Crystal, Theory, Remark, Barrier height ΦBn [eV]
tantalum hemicarbide (011̄1) [P3̄m1]/yttrium niobate (010) [C2/c], ML-r2SCAN+rVV10 with HSE06 band edges, this method failed a lab check, 0.66
LaRh₂ (111) [Fd3̄m]/silica (101̄0) [P3₂21], ML-r2SCAN+rVV10 with HSE06 band edges, this method failed a lab check, 3.24
cobalt disilicide (111) [Fm3̄m]/BeO₂H₂ (001) [P2₁2₁2₁], ML-r2SCAN+rVV10 with HSE06 band edges, this method failed a lab check, 2.32
copper (110) [Fm3̄m]/Bi₂Ge₂O₇ (110) [Fd3̄m], ML-r2SCAN+rVV10 with HSE06 band edges, this method failed a lab check, 0.82
SrPd₅ (112̄1) [P6/mmm]/magnesium oxide (100) [Fm3̄m], ML-r2SCAN+rVV10 with HSE06 band edges, this method failed a lab check, 3.78
YAg (110) [Pm3̄m]/calcium oxide (100) [Fm3̄m], ML-r2SCAN+rVV10 with HSE06 band edges, this method failed a lab check, 1.03
"copper diselenide (010) [Pnnm]/zinc gallate (110) [Fd3̄m], coincidence cell 3", ML-r2SCAN+rVV10 with HSE06 band edges, this method failed a lab check, 1.30
platinum digermanide (110) [Pnnm]/ScAuSn (110) [F4̄3m], ML-r2SCAN+rVV10 with HSE06 band edges, this method failed a lab check, 0.26